Calculated results with some random noise added

According to approximate DFT-HSE06, Hf<sub>Al</sub>-S<sub>N</sub> in wurtzite aluminium nitride has a binding energy (positive if they attract) (Hf_Al(+1) + S_N(+1) → Hf_Al–S_N(+2)) of -0.44 eV.
According to approximate DFT-HSE06, Al<sub>Hf</sub>-Mg<sub>Hf</sub> in monoclinic ordered Hf<sub>0.5</sub>Zr<sub>0.5</sub>O<sub>2</sub> (#7) (ordered alloy phase) has a binding energy (positive if they attract) (Fermi level at mid-gap) of -0.53 eV.
According to approximate DFT-HSE06, C<sub>O</sub>-Sr<sub>Hf</sub> in o-hafnium(IV) oxide (#29) has a transition level above valence band (-3/-4) of 4.18 eV.
According to approximate DFT-HSE06, Mg<sub>Ga</sub>-N<sub>O</sub> in monoclinic gallium sesquioxide has a binding energy (positive if they attract) (Mg_Ga(-1) + N_O(0) → Mg_Ga–N_O(-1)) of -0.58 eV.
According to approximate DFT-HSE06, Cl<sub>O</sub>-Ge<sub>Al</sub> in alpha-aluminum(III) oxide (#167) has a transition level above valence band (+2/0) of 4.86 eV.
At the approximate DFT-r2SCAN level, B migration by the interstitial mechanism in Rh (Fm-3m) (fcc) shows a migration barrier (in all three dimensions) of 2.08 eV.
At the approximate DFT-HSE06 level, As on Si's site next to Zn on Si's site in diamond cubic Si (Fd-3m) shows a transition level above valence band (+1/0) of 0.47 eV.
At the approximate DFT-HSE06 level, N<sub>O</sub>-H<sub>i</sub> in α-quartz germanium(IV) oxide shows a transition level above valence band (+2/+1) of 0.21 eV.
At the approximate DFT-HSE06 level, F<sub>i</sub> diffusion in rhombohedral lithium metatantalate (charge state +1) (remark: The r2SCAN search in 80 sites also met a path whose top is at only about 2.2 eV; At the highest saddle the closed shell isn't the lowest electronic state) shows a migration barrier (in all three dimensions) of 2.59 eV.
At the approximate DFT-HSE06 level, N<sub>C</sub>-N<sub>i</sub> in 4H-carborundum (#186) shows a transition level above valence band (+1/0) of 0.8 eV.
At the approximate DFT-HSE06 level, P on N's site next to interstitial H in wurtzite GaN (P63mc) shows a binding energy (positive if they attract) (Fermi level at mid-gap) of -0.1 eV.
According to approximate DFT-HSE06, Ca<sub>Zr</sub>-H<sub>i</sub> in m-zirconium(IV) oxide has a transition level above valence band (-1/-3) of 4.69 eV.
According to approximate DFT-HSE06, Y<sub>La</sub>-V<sub>O</sub> in hexagonal lanthanum sesquioxide (remark: a level of Y_La(-1) may be missing) has a binding energy (positive if they attract) (Fermi level at the conduction band's bottom) of -0.23 eV.
According to approximate DFT-r2SCAN, In<sub>i</sub> diffusion in anatase titanium(IV) oxide (charge state +3) has a migration barrier (in all three dimensions) of 1.09 eV.
At the approximate DFT-HSE06 level, Si on Hf's site next to a vacancy of Hf in HfSiO4 (I41/amd) (remark: Si_Hf–v_Hf(-4) may not be converged; v_Hf(-4) may not be converged) shows a binding energy (positive if they attract) (Si_Hf(0) + v_Hf(-4) → Si_Hf–v_Hf(-4)) of 2.97 eV.
According to approximate DFT-HSE06, Sb<sub>i</sub> diffusion in ordered zinc-blende Si<sub>0.5</sub>Ge<sub>0.5</sub> (charge state +1) (remark: In r2SCAN a form with the displaced host atom further from the guest, or the host further rearranged, lies up to 0.2 eV below the lowest compact form; In r2SCAN the search met a form with two or more host atoms on other elements' sites, 1.3 eV under the path's top) has a migration barrier (in all three dimensions) of 1.58 eV.
At the approximate DFT-r2SCAN level, In<sub>i</sub> diffusion in β-trisilicon tetranitride (charge state +1) shows a migration barrier (along [0 0 1]) of 0.27 eV.
At the approximate DFT-HSE06 level, N<sub>O</sub>-N<sub>O</sub> in B1 magnesium monoxide (remark: N_O–N_O(+4) may not be converged) shows a transition level above valence band (+4/+3) of 0.44 eV.
At the approximate DFT-HSE06 level, O<sub>i</sub> in low quartz (silicon(IV) oxide) shows a transition level above valence band (-1/-2) of 3.97 eV.
At the approximate DFT-HSE06 level, S<sub>N</sub>-V<sub>N</sub> in c-boron nitride (remark: S_N–v_N(0) can rearrange into a lower defect; S_N–v_N(-2) can rearrange into a lower defect; S_N–v_N(-2) has rearranged away from the named sites; S_N–v_N can rearrange into a lower defect) shows a transition level above valence band (0/-2) of 4.59 eV.
At the approximate DFT-HSE06 level, P<sub>Te</sub>-V<sub>Cd</sub> in zinc-blende cadmium(II) telluride (#216) (remark: the host may rearrange around P_Te–v_Cd(0); P_Te–v_Cd can rearrange into a lower defect) shows a binding energy (positive if they attract) (between neutral defects) of 1.05 eV.
At the approximate DFT-HSE06 level, Ag<sub>Zn</sub>-Mg<sub>Zn</sub> in wurtzite zinc monoxide shows a binding energy (positive if they attract) (Ag_Zn(-1) + Mg_Zn(0) → Ag_Zn–Mg_Zn(-1)) of -0.45 eV.
At the approximate DFT-HSE06 level, Zn<sub>Ga</sub>-Zn<sub>Ga</sub> in zinc-blende gallium monophosphide shows a binding energy (positive if they attract) (between neutral defects) of 0.12 eV.
At the approximate DFT-HSE06 level, H<sub>i</sub>-H<sub>i</sub> in diamond-cubic germanium shows a binding energy (positive if they attract) (Fermi level at the valence band's top) of 1.55 eV.